Surrogate-model predictions

Compound; Symmetry; Case; Method; Remark; Result
InGaZnO4; P2/m; P on Ga's site next to interstitial N, an ordered alloy; ML-predicted HSE06; -; binding energy for (P(Ga)–Nᵢ)•• from P(Ga)•• + Nᵢ× (> 0 is attractive) 0.31 eV
tetragonal strontium titanium oxide; -; indium atom occupying a strontium lattice site complexed with the iron interstitial; ML-predicted HSE06; shallow levels aren't counted; (+2/+1) defect level above the top of the valence band 3.14 eV
anatase titanium(IV) oxide; -; oxygen vacancy complexed with the manganese interstitial; ML-estimated HSE06; shallow levels aren't counted; (+3/+2) defect level above the top of the valence band 3.05 eV
corundum (aluminium oxide); -; niobium atom occupying an aluminum lattice site complexed with the copper interstitial; estimated HSE06; -; binding energy for neutral defects (> 0 is attractive) 2.15 eV